Output of a DFT surrogate.

Formula  Symmetry  Functional  rms Fermi velocity ⟨v_F²⟩^(1/2) [×10⁵ m/s]
Ag₁₂ZnSi₅  P2/c  ML-r2SCAN  8.1
Ce₂ZrN₃  Immm  ML-r2SCAN  2.98
Ba2AgAu2  P4/mbm  ML-r2SCAN  5.09
CuVN  Pmmn  ML-r2SCAN  4.04
Al10In10Ag6Au9  P63/mmc  ML-r2SCAN  7.25
Ca₃Pd₄Ga₇  C2/m  ML-r2SCAN  5.61
Sr2Ca8Zn  C2/m  ML-r2SCAN  2.88
GaRhFeCa  I4̄m2  ML-r2SCAN  4.39
MnNb₆Fe₂CuN₅  Pmm2  ML-r2SCAN  2.86
La4Ge2C  Cmce  ML-r2SCAN  2.63
Zn₃GeBi₂PdAu₃  Fmm2  ML-r2SCAN  7.88
I₃Te₈  R3̄  ML-r2SCAN+rVV10  4.76
CoAuSb₆  C2/m  ML-r2SCAN+rVV10  4.19
Ti₆Ga₂N  Fm3̄m  ML-r2SCAN  1.68
HfV₄Sb₄  P1̄  ML-r2SCAN  2.22
AgGa₅Al₆  C2/m  ML-r2SCAN  13.0